Au2La3PdSn3 in I-4m2, no. 119 | ML-r2SCAN | universal anisotropy 0.197
Sr2PtZn in P21/m | ML-r2SCAN | universal anisotropy 0.30
HP2 in C2/m, no. 12 | ML-r2SCAN+rVV10 | universal anisotropy 5.2
Sr2NiPt in Amm2 | ML-r2SCAN | universal anisotropy 0.42
Sc4RuGa2Ac in R-3m | ML-r2SCAN | universal anisotropy 1.24
MgO4Se in P2_1/c, no. 14 | ML-r2SCAN | universal anisotropy 0.48
Bi2GaMg3Mn6Pd14 in P4/mmm, no. 123 | ML-r2SCAN | universal anisotropy 1.35
CaCuO8P2Sr in P-1, no. 2 | ML-r2SCAN | universal anisotropy 0.99